Machine-learning estimates, not calculations

## wurtzite GaN [P63mc], Sn_Ga-Li_i complex
ML-predicted HSE06 results
remark: shallow levels aren't counted
transition level for +2/0 relative to the VBM: 3.04 eV

## bixbyite In2O3 [Ia-3], Ga atom occupying an In site next to interstitial N
estimated HSE06 results
remark: shallow levels aren't counted
transition level above valence band (+3/+2): 0.59 eV

## Hf0.5Zr0.5O2 in hafnia's polar orthorhombic form, with Hf and Zr in alternate (001) planes, Al occupying one Zr site in the first coordination shell of an empty O lattice site
estimated HSE06 results
remark: shallow levels aren't counted
transition level above valence band (+2/+1): 0.67 eV

## monoclinic ZrO2 [P21/c], In occupying one Zr site as a nearest neighbour of substitutional Si on the Zr site
ML-predicted HSE06 results
remark: shallow levels aren't counted
-1/-2 thermodynamic level (from VBM): 4.99 eV

## polar orthorhombic HfO2, nearest-neighbour configuration of one K atom in an interstitial position and an extra K atom between lattice sites
ML-estimated HSE06 results
remark: shallow levels aren't counted
0/-1 ionization level above the VBM: 5.83 eV

## BN [F-43m], Br on the N sublattice in the first coordination shell of the Fe_i defect
surrogate HSE06 results
remark: shallow levels aren't counted
transition level above valence band (+3/+2): 2.26 eV

## zircon-type HfSiO4, titanium at a hafnium site paired with a Mn_i interstitial
ML-estimated HSE06 results
remark: shallow levels aren't counted
transition level above valence band (+1/0): 3.64 eV

## wurtzite AlN, Sb_Al-N_i complex
ML-estimated HSE06 results
remark: shallow levels aren't counted
(+2/+1) level measured from the valence band maximum: 1 eV